Machine-learning estimates, not calculations

polar orthorhombic HfO2, N on O's site next to interstitial Be | surrogate HSE06 | defect-pair binding energy for N_O(-1) + Be_i(-2) → N_O–Be_i(-3) -0.07 eV
hexagonal GaN, complex of the I_N substitutional defect and substitutional Si on the Ga site at nearest-neighbour separation | ML-HSE06 | binding energy (positive if they attract) (Fermi level at the valence band's top) -1.13 eV